Surrogate-model predictions

Compound & Theory & Remark & Work of separation [J m-2] \\
\hline
MoSe$_{2}$ (0001)/Ba$_{5}$Nb$_{4}$O$_{15}$ (0001) stack & surrogate r2SCAN+rVV10 & - & 0.4 \\
FeB (210)/YGe$_{3}$ (010) stack & surrogate r2SCAN+rVV10 & - & 2.8 \\
Ibam Ti6Ge5(011) on P63/mcm Hf5Al3N(10-11) & surrogate r2SCAN+rVV10 & - & 3.8 \\
Pm-3n V3Si(110) on P63/mmc Pt2Si3(10-10) & surrogate r2SCAN+rVV10 & - & 5 \\
HfN (100)/RbI (100) stack & surrogate r2SCAN+rVV10 & this method failed a lab check: work of separation & 0.4 \\
YSe (100)/Ti (0001) stack & surrogate r2SCAN+rVV10 & - & 2.1 \\
Mo$_{2}$GaC (10-12)/Al (100) stack & surrogate r2SCAN+rVV10 & - & 2.7 \\
Ni (110)/YGe$_{3}$ (001) stack & surrogate r2SCAN+rVV10 & - & 3.4 \\
Ti$_{5}$Al$_{2}$C$_{3}$ (0001)/ZrPtGe (001) stack & surrogate r2SCAN+rVV10 & - & 4.4 \\
TaRu (101)/MoGe$_{2}$ (001) stack & surrogate r2SCAN+rVV10 & - & 4 \\
P4/mmm MnIr(110) on P63/mcm Ti5Si3(0001) & surrogate r2SCAN+rVV10 & - & 4.3 \\
CoAl (100)/RuO$_{2}$ (110) stack & surrogate r2SCAN+rVV10 & - & 3.7 \\
SmRh (100)/LaSF (101) stack & surrogate r2SCAN+rVV10 & this method failed a lab check: work of separation & 1.9 \\
Fd-3m LiGa(110) on Imma Zn2SnO4(010) [spinel (110)] & surrogate r2SCAN+rVV10 & this method failed a lab check: work of separation & 2.6 \\
Ti (10-11)/β-W (100) stack & surrogate r2SCAN+rVV10 & - & 5.7 \\
CoAl (110)/TbAs (100) stack & surrogate r2SCAN+rVV10 & - & 2 \\
SrSn (111)/SrNb$_{2}$O$_{6}$ (010) stack & surrogate r2SCAN+rVV10 & this method failed a lab check: work of separation & 0.9 \\
hexagonal NbN (10-10)/Al$_{5}$C$_{3}$N (0001) stack & surrogate r2SCAN+rVV10 & this method failed a lab check: work of separation & 1.3 \\
TlBiTe$_{2}$ (0001)/Rb$_{2}$Se$_{3}$ (110) stack & surrogate r2SCAN+rVV10 & - & 0.4 \\
I222 Ag2BaSnSe4(010) on Fm-3m Li3Sb(111) & surrogate r2SCAN+rVV10 & - & 0.5 \\
TaSb$_{2}$ (001)/MgAu (100) stack & surrogate r2SCAN+rVV10 & - & 2.2 \\
LaNi$_{2}$ (111)/MgAg (111) stack & surrogate r2SCAN+rVV10 & - & 2 \\
Zr$_{2}$InN (0001)/WSi$_{2}$ (101) stack & surrogate r2SCAN+rVV10 & - & 4.2 \\
Na$_{3}$Sb (0001)/ThO$_{2}$ (111) stack & surrogate r2SCAN+rVV10 & - & 0.4 \\